A fitted model's guesses for known or invented materials

ML-r2SCAN run on Ba3SrSc16Pd20 in P-42m, no. 111 finished: imaginary part of the interband dielectric function at 1.25 eV = 19.8
ML-r2SCAN run on Sc3Cu12Ti in P2/m, no. 10 finished: imaginary part of the interband dielectric function at 1.25 eV = 23.9
ML-r2SCAN run on La2Sc4Al2PN in P4/mmm, no. 123 finished: imaginary part of the interband dielectric function at 1.25 eV = 23.9
ML-r2SCAN run on CaIrGa4Al in P4/mmm, no. 123 finished: imaginary part of the interband dielectric function at 1.25 eV = 30.2
ML-r2SCAN run on ScTa2In3 in P4/mmm, no. 123 finished: imaginary part of the interband dielectric function at 1.25 eV = 23.9
ML-r2SCAN run on ZnMn3 in Pm-3m, no. 221 finished: imaginary part of the interband dielectric function at 1.25 eV = 19.6
ML-r2SCAN run on Ba2La5Cu2Ag2 in P4/mmm finished: imaginary part of the interband dielectric function at 1.25 eV = 25.8
ML-r2SCAN run on Al15Si3Ge2 in Imm2, no. 44 finished: imaginary part of the interband dielectric function at 1.25 eV = 51.5
ML-r²SCAN+rVV10 run on AuMgTe5 in Cmcm finished: imaginary part of the interband dielectric function at 1.25 eV = 25.0
ML-r2SCAN run on Fe2Co5Ni5 in P63/mmc, no. 194 finished: imaginary part of the interband dielectric function at 1.25 eV = 31.5
ML-r2SCAN run on MgNb2Ti3 in P4/mmm, no. 123 finished: imaginary part of the interband dielectric function at 1.25 eV = 39.5
ML-r2SCAN run on MgPdCuSn in F-43m, no. 216 finished: imaginary part of the interband dielectric function at 1.25 eV = 2.56
ML-r2SCAN run on HfTa2Ti2FePt2 in P4/mmm, no. 123 finished: imaginary part of the interband dielectric function at 1.25 eV = 35.5
ML-r2SCAN run on Sc2GaCoC in P4/mmm, no. 123 finished: imaginary part of the interband dielectric function at 1.25 eV = 22.6
ML-r2SCAN run on CaZnGe2In in Immm finished: imaginary part of the interband dielectric function at 1.25 eV = 24.2
ML-r2SCAN run on Ca2Co4Ni2Pd3 in P4/mmm, no. 123 finished: imaginary part of the interband dielectric function at 1.25 eV = 31.3
ML-r2SCAN run on NdNi2Ag2 in P4/nmm, no. 129 finished: imaginary part of the interband dielectric function at 1.25 eV = 30.6
ML-r2SCAN run on Ca3Rh4Hf4 in Immm, no. 71 finished: imaginary part of the interband dielectric function at 1.25 eV = 24.4
ML-r²SCAN+rVV10 run on Sr2LaSb2 in P-3m1, no. 164 finished: imaginary part of the interband dielectric function at 1.25 eV = 3.32
ML-r2SCAN run on Mg2AgPd2 in C2/m, no. 12 finished: imaginary part of the interband dielectric function at 1.25 eV = 10.8
ML-r2SCAN run on Ta5NbW4 in P4/mmm, no. 123 finished: imaginary part of the interband dielectric function at 1.25 eV = 18.4
ML-r2SCAN run on CuNb3Se6 in P63/mcm, no. 193 finished: imaginary part of the interband dielectric function at 1.25 eV = 2.44
ML-r2SCAN run on Y3Fe2Ge in P4/mmm, no. 123 finished: imaginary part of the interband dielectric function at 1.25 eV = 24.7
ML-r2SCAN run on La3ZrGa16W2 in C2/m, no. 12 finished: imaginary part of the interband dielectric function at 1.25 eV = 36.8